Estimated by a model fitted to DFT

Formula  Method  Remark  W$_{sep}$ [J m⁻²]
P63/mmc Tl(10-11) on I41/amd YVO4(100)  ML-predicted r2SCAN+rVV10  this method failed a lab check: work of separation  0.48
CuSbS$_2$(001) (Pnma) with a Co(110) (Fm$\bar{3}$m) overlayer  ML-predicted r2SCAN+rVV10  this method failed a lab check: work of separation  2.3
NbGa$_3$(101) (I4/mmm) with a La(0001) (P6$_3$/mmc) overlayer  ML-predicted r2SCAN+rVV10  -  3
Bi$_2$O$_2$S(021) (Pnnm) with a LaOF(101) (P4/nmm) overlayer  ML-predicted r2SCAN+rVV10  -  0.65
Ge(100) (Fd$\bar{3}$m) with an ErAs(100) (Fm$\bar{3}$m) overlayer  ML-predicted r2SCAN+rVV10  this method failed a lab check: work of separation  1.37
SrNbO$_3$(010) (Pnma) with an Au(100) (Fm$\bar{3}$m) overlayer  ML-predicted r2SCAN+rVV10  -  2.02
BaSb$_2$O$_6$(11$\bar{2}$0) (P$\bar{3}$1m) with a WSi$_2$(101) (I4/mmm) overlayer  ML-predicted r2SCAN+rVV10  this method failed a lab check: work of separation  2.41
Sc(0001)/TiO$_2$(001) (brookite type) interface  ML-predicted r2SCAN+rVV10  this method failed a lab check: a work of adhesion's change between two substrates  2.88
Pt$_3$Sn(111)/Al$_2$O$_3$(01$\bar{1}$2) (corundum type) interface  ML-predicted r2SCAN+rVV10  this method failed a lab check: a work of adhesion's change between two substrates  1.14
Os(0001)/Ga$_2$O$_3$(0001) (corundum type) interface  ML-predicted r2SCAN+rVV10  this method failed a lab check: a work of adhesion's change between two substrates  1.36
Os(0001)/CuAl2-type Ta$_2$B(101) interface  ML-predicted r2SCAN+rVV10  this method has passed no lab check, and failed one on pairs that react  5.32
Sc(0001) on VC(001) (rock salt structure)  ML-predicted r2SCAN+rVV10  this method has passed no lab check, and failed one on pairs that react  3.58
TeO$_3$(01$\bar{1}$2) (R$\bar{3}$c) with a Mo(100) (Im$\bar{3}$m) overlayer  ML-predicted r2SCAN+rVV10  this method failed a lab check: work of separation  6.14
Sb$_2$S$_3$(101) (Pnma) with a CoS$_2$(100) (Pa$\bar{3}$) overlayer  ML-predicted r2SCAN+rVV10  this method failed a lab check: work of separation  0.39
BaMoO$_4$(101) (I4$_1$/a) with a FePt(101) (P4/mmm) overlayer  ML-predicted r2SCAN+rVV10  this method failed a lab check: work of separation  0.55
P63/mcm Hf5Si3(0001) on P63/mcm Zr5Si3(0001)  ML-predicted r2SCAN+rVV10  -  4.6
Li$_2$S(110) (Fm$\bar{3}$m) with a ThRh$_3$(100) (Pm$\bar{3}$m) overlayer  ML-predicted r2SCAN+rVV10  this method failed a lab check: work of separation  1.83
Na(110)/Si-ended caesium chloride-type RuSi(111) interface  ML-predicted r2SCAN+rVV10  this method has passed no lab check, and failed one on pairs that react  1.64
HfW$_2$(111) (Fd$\bar{3}$m) with a ScSe(100) (Fm$\bar{3}$m) overlayer  ML-predicted r2SCAN+rVV10  -  2.34
MoSe$_2$(0001) (P6$_3$/mmc) with a HfB$_2$(10$\bar{1}$1) (P6/mmm) overlayer  ML-predicted r2SCAN+rVV10  this method failed a lab check: work of separation  0.79
MnTiO$_3$(01$\bar{1}$2) (R$\bar{3}$) with an AlInN$_2$(100) (Pmc2$_1$) [wurtzite (11-20)] overlayer  ML-predicted r2SCAN+rVV10  -  3.13
Pd$_3$S(001) (Cmcm) with a Ti$_3$Al(10$\bar{1}$0) (P6$_3$/mmc) overlayer  ML-predicted r2SCAN+rVV10  -  4.42
NbSb$_2$(10$\bar{1}$) (C2/m) with a Pd$_7$Se$_4$(010) (P2$_1$2$_1$2) overlayer  ML-predicted r2SCAN+rVV10  -  1.58
Y$_5$Si$_3$(10$\bar{1}$0) (P6$_3$/mcm) with a LaRh(010) (Cmcm) overlayer  ML-predicted r2SCAN+rVV10  -  1.81
Pm-3m ScRh3(110) on Fm-3m InTe(111)  ML-predicted r2SCAN+rVV10  -  2.66
I4/mcm CuAl2(110) on P63/mmc Pm(0001)  ML-predicted r2SCAN+rVV10  -  2.67
RbLuSe$_2$(0001) (R$\bar{3}$m) with a MoTe$_2$(001) (P2$_1$/m) overlayer  ML-predicted r2SCAN+rVV10  this method failed a lab check: work of separation  0.33
SnO$_2$(110) (P4$_2$/mnm) with a TlBiTe$_2$(0001) (R$\bar{3}$m) overlayer  ML-predicted r2SCAN+rVV10  -  0.57
TiSi$_2$(010) (Cmcm) with a TbHg(110) (Pm$\bar{3}$m) overlayer  ML-predicted r2SCAN+rVV10  -  2.81
AlTi$_4$N$_3$(0001) (P6$_3$/mmc) with a PrB$_6$(111) (Pm$\bar{3}$m) overlayer  ML-predicted r2SCAN+rVV10  -  4.04
PdCoO$_2$(01$\bar{1}$2) (R$\bar{3}$m) with a Nb$_2$C(011) (Pnma) overlayer  ML-predicted r2SCAN+rVV10  -  2.79
CoO(100) (Fm$\bar{3}$m) with an Ag$_3$AsS$_3$(11$\bar{2}$0) (R3c) overlayer  ML-predicted r2SCAN+rVV10  -  0.8